Surrogate-model predictions

## cubic Fe3Si(110) with a tetragonal Pt2Si(112) overlayer
ML-r2SCAN+rVV10 results
interfacial work of separation: 4.14 J/m2

## tetragonal ScPO4(110) with a hexagonal Ti(10-10) overlayer
ML-r2SCAN+rVV10 results
remark: this method failed a lab check: work of separation
interfacial work of separation: 1.97 J/m2